Estimates, from a fitted model

For each compound: ML-estimated Debye temperature [kelvins]; ML-estimated bulk modulus [GPa]; ML-estimated point of fusion [K]
LaMn4Sb12, 256 64 1134
CuIr2Te3.9S0.1, 160 83 1232
Ga3AsSe3, 257 46.1 1276
Yb0.2Eu0.8Al2In2, 229 51 1069
TiCrGe, 451 133 1731
YPd3O4, 375 193 1793
Ta5Co (C2/m), 253 207 2140
Ga13Ru, 289 74 641
NbV2 (Fd-3m), 320 186 2094
CrCoPO (P4/nmm), 454 136 1713
SrNaF3, 391 55 1306
Ir2SnRh, 264 265 1864
ScS3, 337 47.4 1314
NbIr2Si2 (Cc), 291 239 2060
Eu8Cu3 (P-1), 141 19.2 796
BaNiBi3, 147 47.7 1048